Machine-learning estimates, not calculations

| compound | space group | system | method | remark | result |
|---|---|---|---|---|---|
| baddeleyite-type hafnium(IV) oxide | - | Cr_i-Ag_Hf complex | estimated HSE06 | shallow levels aren't counted | transition level above valence band (-1/-2) 3.68 eV |
| 4H-carborundum | P63mc, no. 186 | diffusion of Si-site Co via Si vacancies, +2 charge state | surrogate HSE06 | - | migration barrier 5.35 eV |
| bixbyite In2O3 | Ia-3 | Al on In's site next to Li on In's site | surrogate HSE06 | - | binding energy (positive if they attract) (Al_In(0) + Li_In(0) → Al_In–Li_In(0)) 0.38 eV |
| zincblende SiGe | F-43m, no. 216 | C_i-Be_Si complex, chemically ordered alloy | ML-predicted HSE06 | - | binding energy (positive if they attract) (between neutral defects) 1.77 eV |
| hafnium zirconate (HfZrO4) | Pc, no. 7 | Zn_Zr-Si_Hf complex, chemically ordered alloy | ML-estimated HSE06 | shallow levels aren't counted | transition level above valence band (-1/-2) 1.4 eV |
| zinc monoxide (ZnO) | - | V_O-Ca_Zn complex | ML-estimated HSE06 | - | binding energy (positive if they attract) (Ca_Zn(0) + v_O(+2) → Ca_Zn–v_O(+2)) 0.09 eV |
| gallium monoarsenide (GaAs) | - | K_i-As_Ga complex | surrogate HSE06 | - | binding energy (positive if they attract) (between neutral defects) 0.37 eV |
| monoclinic zirconium(IV) oxide | P21/c, no. 14 | Ge_i migration, +2 charge state | estimated HSE06 | - | migration barrier 2.82 eV |